Machine-learning estimates, not calculations

With ML-predicted HSE, we obtain for Al on Hf's site next to Sr on Hf's site in monoclinic HfO2 [P21/c] a binding energy (positive if they attract) (between neutral defects) of 1.73 eV.
With ML-estimated HSE, we obtain for C replacing O neighboring La replacing Si in hafnon (hafnium orthosilicate) a binding energy (positive if they attract) (Fermi level at mid-gap) of 1.26 eV.
With ML-HSE, we obtain for Y on Zn's site next to interstitial H in zinc-blende ZnS [F-43m] a binding energy (positive if they attract) (Fermi level at the valence band's top) of -0.18 eV.
With estimated r²SCAN, we obtain for Mo$_{i}$ migration in monoclinic zirconium oxide (q=+1) a migration barrier of 2.67 eV.
Calculations on Cl on O's site next to Mo on Ga's site in β-Ga2O3 [C2/m] with ML-estimated HSE yield a binding energy (positive if they attract) (between neutral defects) of 0.02 eV.
With ML-predicted HSE, we obtain for La on Zr's site next to W on Zr's site in HfZrO4 [Pc] (an ordered alloy) (remark: shallow levels aren't counted) a transition level above valence band (-2/-3) of 5.11 eV.
Calculations on Al on Zn's site next to Nb on Ga's site in InGaZnO4 [P2/m] (an ordered alloy) with estimated HSE yield a binding energy (positive if they attract) (Fermi level at the valence band's top) of -0.54 eV.
Calculations on diffusion of Zn-site B via Zn vacancies in wurtzite zinc(II) oxide (q=-1) with ML-HSE yield a migration barrier of 1.91 eV.
With ML-HSE, we obtain for Ta replacing Si neighboring the C vacancy in 4H-carborundum (remark: shallow levels aren't counted) a transition level above valence band (+2/+1) of 0.59 eV.
With ML-HSE, we obtain for Ti replacing Mo neighboring the F interstitial in 2H-molybdenum(IV) sulfide [P6$_{3}$/mmc] a binding energy (positive if they attract) (Fermi level at the valence band's top) of 0.4 eV.
Calculations on Mg replacing Al neighboring Sn replacing Al in 2H-aluminium nitride with ML-predicted HSE yield a binding energy (positive if they attract) (between neutral defects) of 4.58 eV.
Calculations on a substitutional Ag atom neighboring a substitutional C atom in diamond cubic elemental silicon [Fd$\bar{3}$m] with ML-predicted HSE (remark: shallow levels aren't counted) yield a transition level above valence band (0/-1) of 0.65 eV.
With estimated HSE, we obtain for F on N's site next to interstitial C in h-BN [P63/mmc] a binding energy (positive if they attract) (F_N(+2) + C_i(0) → F_N–C_i(+2)) of 1.93 eV.
With surrogate HSE, we obtain for C replacing Al neighboring P replacing O in θ-aluminium oxide [C2/m] (remark: shallow levels aren't counted) a transition level above valence band (0/-2) of 5.51 eV.
Calculations on Cd$_{i}$ migration in bixbyite indium sesquioxide (q=+2) with surrogate r²SCAN yield a migration barrier of 0.9 eV.
With estimated HSE, we obtain for Ba on Si's site next to N on O's site in α-quartz SiO2 [P3221] (remark: shallow levels aren't counted) a transition level above valence band (+1/0) of 1.9 eV.